Formula & Symmetry & System & Functional & Remark & Result \\
\hline
AcCrO4 & P21/c & - & ML-r²SCAN+U & - & predicted band gap 0.55 eV \\
Al$_{0.55}$La$_{0.25}$Si$_{0.2}$O$_{1.438}$N$_{0.108}$ glass & - & - & ML-r²SCAN & a learned potential made the glass & static dielectric constant 11.8 \\
triclinic Hf$_{7}$CuIr$_{4}$ & P1 & - & ML-r²SCAN & without LO-TO splitting & highest zone-center phonon 215 cm⁻¹ \\
TiN on c-BN(110) & - & - & ML-r²SCAN & - & interface energy 3.84 J/m² \\
orthorhombic CdSbSe$_{2}$Cl & Pnma & - & ML-r²SCAN+rVV10 & - & formation energy -0.71 eV per atom \\
cubic BaF$_{2}$ & Fm$\bar{3}$m & Mn$_{Ba}$ & ML-r²SCAN with HSE06 band edges & further charges may be stable & transition level above valence band (+1/0) 3.77 eV \\
Mn7FeMo2O24 & P1 & - & ML-r²SCAN, quasi-harmonic to first order & - & mean linear thermal expansion at 300 K by r2SCAN 8.0 10⁻⁶/K \\
orthorhombic LiNb$_{3}$Cl$_{8}$ & Cmce & H$_{i}$ & an ML model of the study of a defect (r²SCAN, against HSE06's band edges) & further charges may be stable & defect's formation energy in mid-gap, under the growth that favours it 1.19 eV \\
tetragonal NaBaPbSbO$_{6}$ & P4/nmm & - & ML-HSE06 & - & predicted band gap 1.43 eV \\
tetragonal AgHg$_{2}$AlS$_{4}$ & I$\bar{4}$2m & temperature: 300 & ML-r²SCAN+rVV10 & - & mean lattice thermal conductivity with one isotope of each element at 300 K by the Boltzmann equation in r2SCAN 0.42 W/(m K) \\
Cd3TeO5 & P-1 & Cd on Te's site, in the growth that favours it most & ML-r²SCAN with HSE06 band edges & further charges may be stable & formation energy with Fermi level in mid gap 2.75 eV \\
orthorhombic CaYPtCu & Amm2 & - & ML-r²SCAN & - & bulk modulus 69 GPa \\
orthorhombic Lu$_{2}$CuO$_{4}$ & Cmce & - & ML-HSE06 & - & electronic permittivity 4.42 \\
rhombohedral C$_{15}$H$_{12}$O$_{2}$Se & R3m & - & ML-HSE06 & - & predicted band gap 3.86 eV \\
orthorhombic LaLuO$_{3}$(100)/cubic Ge(100) interface, fit 2 & - & - & ML-r²SCAN+rVV10 with HSE06 band edges & - & valence offset (film less substrate) -3.48 eV \\
orthorhombic TiWIn & Pnma & - & ML-r²SCAN & - & shear modulus 58 GPa \\
(0001) rhombohedral CrPt$_{2}$Sn$_{4}$ surface & R$\bar{3}$m & - & ML-RPBE & - & adsorption energy of H by RPBE 0.09 eV \\
monoclinic InNiBO$_{6}$ & C2/c & - & ML-r²SCAN+U & - & hole mass 4.2 m_e \\
Sb$_{18}$Si$_{13}$Te$_{44}$Se$_{25}$ glass & - & - & ML-r²SCAN+D3 & a learned potential made the glass & formation energy -0.10 eV/atom \\
monoclinic Ba$_{3}$Ag$_{8}$S$_{16}$ & C2 & temperature: 300 & ML-r²SCAN+rVV10 & - & mean lattice thermal conductivity with one isotope of each element at 300 K by the Boltzmann equation in r2SCAN 0.57 W/(m K) \\
tetragonal Ca$_{3}$Bi$_{2}$O$_{6}$ & I4/mmm & - & ML-HSE06 & - & electronic permittivity 5.20 \\
tetragonal ZrTa$_{4}$In$_{5}$ & P4/mmm & - & ML-r²SCAN & - & predicted band gap 0.00 eV \\
rhombohedral BaSiF$_{6}$(11$\bar{2}$0)/rhombohedral BaTiO$_{3}$(11$\bar{2}$0) interface & - & - & ML-r²SCAN+rVV10 with HSE06 band edges & - & valence offset (film less substrate) -3.27 eV \\
monoclinic Gd$_{4}$N$_{2}$Se$_{3}$ & C2/m & - & ML-r²SCAN & - & hole mass 0.83 m_e \\
(110) monoclinic Ga$_{2}$CrMoO$_{6}$ surface & C2/c & from the bulk band edges & ML-HSE06 & - & ionization energy 5.98 eV \\
52.1SiO$_{2}$-21.3WO$_{3}$-20.2GeO$_{2}$-6.4Ga$_{2}$O$_{3}$ glass (mol%) & - & - & ML-r²SCAN+rVV10 & a learned potential made the glass & Young's modulus 47.0 GPa \\
amorphous SiO2/HfO2 with an oxide layer of 75% Pa and 25% Ti & - & - & ML-r²SCAN & a learned potential made the glass; this method failed a lab check; the HfO2 is largely crystalline & threshold shift -0.179 V \\
cubic CuCo$_{5}$O$_{8}$ & F$\bar{4}$3m & - & ML-r²SCAN & - & bulk modulus 220 GPa \\
cubic GaAs(110) with a cubic ScRh$_{3}$(100) overlayer & - & - & ML-r²SCAN+rVV10 & this method failed a lab check & work of separation 3.15 J/m² \\
GaAs$_{0.5}$Sb$_{0.5}$/InAs$_{0.875}$Sb$_{0.125}$ (substrate: InP(110)) & - & - & ML-HSE06+SOC & this method failed a lab check & hole barrier from the first layer into the second -0.02 eV \\
Ni3Sn4 & C2/m & Ni and Sn on each other's sites, charge: 0 & ML-r²SCAN & - & energy to exchange two nearby atoms 2.13 eV \\
tetragonal OS & I$\bar{4}$m2 & - & ML-r²SCAN+rVV10 & - & predicted band gap 2.28 eV \\